# Properties predicted by machine learning for materials that may not exist

ML-r2SCAN+rVV10 run on amorphous Zn62Ge25W13 oxide (remark: a learned potential made the glass) finished: modulus of elasticity = 74 GPa
ML-r2SCAN+rVV10 run on non-crystalline Zr-Y-O-N (cation ratio Zr:Y = 57:43, N/(N+O) = 0.33) (remark: a learned potential made the glass) finished: modulus of elasticity = 128 GPa
ML-r2SCAN+rVV10 run on amorphous Ga70Si13Ti9In8 oxide (remark: a learned potential made the glass) finished: modulus of elasticity = 105 GPa
ML-r2SCAN+rVV10 run on non-crystalline HfAlTaOx (Hf:Al:Ta = 61:35:4) (remark: a learned potential made the glass) finished: modulus of elasticity = 153 GPa
ML-r2SCAN+rVV10 run on non-crystalline SrTaOx (Sr:Ta = 66:34) (remark: a learned potential made the glass) finished: modulus of elasticity = 61 GPa
ML-r2SCAN+rVV10 run on non-crystalline As–Sb–S (5 at.% As, 90 at.% Sb and 5 at.% S) (remark: a learned potential made the glass) finished: modulus of elasticity = 30.3 GPa
ML-r2SCAN+rVV10 run on non-crystalline NbTaLaOx (Nb:Ta:La = 51:44:5) (remark: a learned potential made the glass) finished: modulus of elasticity = 74 GPa
ML-r2SCAN+rVV10 run on non-crystalline Co–C (56 at.% Co and 44 at.% C, density 2.180 g/cm³) (remark: a learned potential made the glass) finished: modulus of elasticity = 195 GPa